SnSe(100) (Pnma) on top of tetragonal Bi2O2Te(112)
functional: ML-r²SCAN+rVV10 with HSE06 band edges
ΔE_v (SnSe relative to Bi2O2Te): 0.13 eV

Fm-3m PbF2(110) on Fm-3m BaF2(111)
functional: ML-r²SCAN+rVV10 with HSE06 band edges
ΔE_v (PbF2 relative to BaF2): 2.00 eV

cubic HfO2(111) on top of rhombohedral Sb2Te2Se(0001)
functional: ML-r²SCAN+rVV10 with HSE06 band edges
ΔE_v (HfO2 relative to Sb2Te2Se): -3.02 eV

C2/m MgV2O6(001) on Pnma Ca2SiO4(100)
functional: ML-r²SCAN+rVV10 with HSE06 band edges
ΔE_v (MgV2O6 relative to Ca2SiO4): -0.34 eV

Pnma PbCl2(100) on Cmc21 Si2N2O(110)
functional: ML-r²SCAN+rVV10 with HSE06 band edges
ΔE_v (PbCl2 relative to Si2N2O): -0.36 eV

tetragonal TlInTe2(110) on top of monoclinic HfS3(001)
functional: ML-r²SCAN+rVV10 with HSE06 band edges
ΔE_v (TlInTe2 relative to HfS3): 1.83 eV

Pbam PbZrO3(001) on Ia-3 La2O3(110)
functional: ML-r²SCAN+rVV10 with HSE06 band edges
ΔE_v (PbZrO3 relative to La2O3): 0.57 eV

cubic NaCl(100) on top of eulytite-type Bi4Ge3O12(100)
functional: ML-r²SCAN+rVV10 with HSE06 band edges
ΔE_v (NaCl relative to Bi4Ge3O12): -0.27 eV

hexagonal MoTe2(0001) on top of trigonal SrMg2As2(0001)
functional: ML-r²SCAN+rVV10 with HSE06 band edges
ΔE_v (MoTe2 relative to SrMg2As2): -0.73 eV

P42/m La2Pd2O5(110) on P63mc CdS(10-10)
functional: ML-r²SCAN+rVV10 with HSE06 band edges
ΔE_v (La2Pd2O5 relative to CdS): 0.24 eV

cubic SiC2N4(100) on top of rutile CoF2(100)
functional: ML-r²SCAN+rVV10 with HSE06 band edges
ΔE_v (SiC2N4 relative to CoF2): -0.01 eV

P212121 BaGeO3(001) on Pca21 ZrO2(100)
functional: ML-r²SCAN+rVV10 with HSE06 band edges
ΔE_v (BaGeO3 relative to ZrO2): -0.43 eV

rhombohedral CdCN2(11-20) on top of spinel ZnAl2S4(110)
functional: ML-r²SCAN+rVV10 with HSE06 band edges
ΔE_v (CdCN2 relative to ZnAl2S4): 0.73 eV

orthorhombic CaCl2(100) on top of orthorhombic OsAs2(010)
functional: ML-r²SCAN+rVV10 with HSE06 band edges
ΔE_v (CaCl2 relative to OsAs2): -2.70 eV

I41/a BaWO4(001) on R-3m SrBr2(0001)
functional: ML-r²SCAN+rVV10 with HSE06 band edges
ΔE_v (BaWO4 relative to SrBr2): -0.23 eV

hexagonal GaN(10-10) on top of hexagonal WSe2(0001)
functional: ML-r²SCAN+rVV10 with HSE06 band edges
ΔE_v (GaN relative to WSe2): -1.18 eV

antifluorite Na2O(110) on top of chalcopyrite-type CuPN2(101)
functional: ML-r²SCAN+rVV10 with HSE06 band edges
ΔE_v (Na2O relative to CuPN2): -0.75 eV

monoclinic LaVO4(001) on top of cubic Tl2PtCl6(111)
functional: ML-r²SCAN+rVV10 with HSE06 band edges
ΔE_v (LaVO4 relative to Tl2PtCl6): -0.81 eV

F-43m GaSb(110) on F-43m ZnS(110)
functional: ML-r²SCAN+rVV10 with HSE06 band edges
ΔE_v (GaSb relative to ZnS): 1.93 eV

P4mm BaTiO3(110) on P63/mmc WSe2(0001)
functional: ML-r²SCAN+rVV10 with HSE06 band edges
ΔE_v (BaTiO3 relative to WSe2): -1.94 eV

Cc Cu2GeS3(010) on Fm-3m PbS(110)
functional: ML-r²SCAN+rVV10 with HSE06 band edges
ΔE_v (Cu2GeS3 relative to PbS): -0.05 eV

C2/c Bi2Se3O10(100) on Pnma Ca2SiO4(100)
functional: ML-r²SCAN+rVV10 with HSE06 band edges
ΔE_v (Bi2Se3O10 relative to Ca2SiO4): -0.94 eV

orthorhombic SrHfO3(001) on top of perovskite LaRhO3(110)
functional: ML-r²SCAN+rVV10 with HSE06 band edges
ΔE_v (SrHfO3 relative to LaRhO3): -1.70 eV

TiO2(100) (P42/mnm) on top of orthorhombic Ba3P4(110)
functional: ML-r²SCAN+rVV10 with HSE06 band edges
ΔE_v (TiO2 relative to Ba3P4): -2.75 eV